# A fitted model's guesses for possibly hypothetical materials

With ML-HSE06+SOC, we obtain for an In0.8125Ga0.1875As0.6875P0.3125/In0.1875Al0.8125As0.1875P0.8125 heterostructure, (110) orientation, at the in-plane lattice constant of AlP0.875Sb0.125 (remark: this method failed a lab check) a hole barrier from the first layer into the second of 1.05 eV.
With ML-HSE06+SOC, we obtain for an In0.625Al0.1875Ga0.1875As/Al0.4375Ga0.5625As0.125Sb0.875 heterostructure, (001) orientation, at the in-plane lattice constant of In0.3125Ga0.6875Sb (remark: this method failed a lab check) a hole barrier from the first layer into the second of -0.27 eV.